ML estimates for real and hypothetical materials (not simulated directly)

rhombohedral BeZnSSe (space group R3m, No. 160) | ML-hybrid DFT (HSE06) | predicted direct band gap with SOC 3.84 eV